Compound; Space group; Method; √⟨v_F²⟩ [×10⁵ m/s]
Fe12TbB6; I-42m; ML-r²SCAN; 2.57
MgAlPdIn; F-43m; ML-r²SCAN; 10.8
In4Ag3Cu7; C2/m; ML-r²SCAN; 11.0
NiCoBaSi2; I-4m2; ML-r²SCAN; 4.46
Sn9MgLa2; P2/m; ML-r²SCAN; 7.21
CrCaH3; Pm-3m; ML-r²SCAN; 5.15
SnLa2Te; P4/mmm; ML-r2SCAN+rVV10; 4.92
AlPt6Ba2P; R-3m; ML-r²SCAN; 3.20
Al2RuSc6; P-62m; ML-r²SCAN; 2.43
AlMnY5B8; P4/mbm; ML-r²SCAN; 2.55
Co10Rh5W3; Pmmm; ML-r²SCAN; 2.51
ScMnSi3GeO4; P-3m1; ML-r²SCAN; 3.95
RuYb3Sc; Pmmm; ML-r²SCAN; 2.02
Ir3Cu8Al6Y3Sr3; P4/nmm; ML-r²SCAN; 3.99
BaIrCuZn; R3m; ML-r²SCAN; 5.51
YbCe8Ge2Ir2Pt7; F-43m; ML-r²SCAN; 1.01